{"compound": "LuP3Sc2", "space_group": "P-3m1", "method": "ML-r²SCAN", "shear modulus of elasticity [GPa]": 71}